compound; symmetry; case; method; remark; result
KGd2CuSe4; Cmcm; Gd_Cu, optimal growth conditions for forming the defect; ML-r2SCAN with HSE06 band edges; further charges may be stable; E_form (E_F at midgap) 2.35 eV
Y2SiO5(10-1) grown on MgTe(10-10); -; -; ML-r2SCAN+rVV10; this method failed a lab check; work of separation W_sep 0.88 J/m^2